Estimates for ideal, clean interfaces

CrB-type NiB(111)/cubic ThN(100) stack by estimated r²SCAN+rVV10 -> work of separation 2.66 J/m²
Amm2 BaTiO3(100) on P4/nmm BiOCl(001) by estimated r²SCAN+rVV10 -> work of separation 0.58 J/m²
ZrC(001) covered by CuZn(110) by estimated r²SCAN+rVV10 (remark: this method has passed no lab check, and failed one on pairs that react) -> work of separation 2.25 J/m²
monoclinic CuAl(10-1)/cubic SrHg(100) stack by estimated r²SCAN+rVV10 -> work of separation 2.09 J/m²